Within ML-r²SCAN with HSE06 band edges, HfZn$_{2}$ in contact with AlGaN$_{2}$(0001) (remark: this method failed a lab check) is found to have an electron barrier of 0.9 eV.

Within ML-r²SCAN with HSE06 band edges, TiZn$_{2}$ in contact with GaAs(001) (remark: this method failed a lab check) is found to have an electron barrier of 0.5 eV.